Properties predicted by machine learning for possibly hypothetical materials (not simulated directly):

With ML-r²SCAN, we obtain for RhAs on Si(001) an interface energy per unit area of 0.22 J m-2.
With ML-r²SCAN, we obtain for the PdSn3/c-BN(001) metal-semiconductor junction an interface energy per unit area of 4.64 J m-2.
Calculations on the TiRu/Si(001) metal-semiconductor junction, with interfacial In with ML-r²SCAN yield an interface energy per unit area of 1.02 J m-2.
Calculations on the Hf5Ge3/6H-SiC(0001) metal-semiconductor junction with ML-r²SCAN yield an interface energy per unit area of 1.81 J m-2.
Calculations on the Sc5Si3/Si(110) metal-semiconductor junction, with interfacial B with ML-r²SCAN yield an interface energy per unit area of 0.59 J m-2.
Calculations on Ta5As4 on Si(111), with segregated Ge with ML-r²SCAN yield an interface energy per unit area of 1.12 J m-2.
Calculations on the RuGa/AlSb(110) metal-semiconductor junction with ML-r²SCAN yield an interface energy per unit area of 0.49 J m-2.
With ML-r²SCAN, we obtain for the PtSn4/GaN(10-10) metal-semiconductor junction an interface energy per unit area of 1.38 J m-2.
Calculations on the V3Ir/H-terminated diamond(001) metal-semiconductor junction with ML-r²SCAN yield an interface energy per unit area of 3.26 J m-2.
With ML-r²SCAN, we obtain for the TaPd2/CdSe(10-10) metal-semiconductor junction an interface energy per unit area of 0.81 J m-2.
Calculations on the Cr3Si/InAlP2(110) metal-semiconductor junction with ML-r²SCAN yield an interface energy per unit area of 1.96 J m-2.
With ML-r²SCAN, we obtain for the Os/InGaP2(110) metal-semiconductor junction an interface energy per unit area of 1.58 J m-2.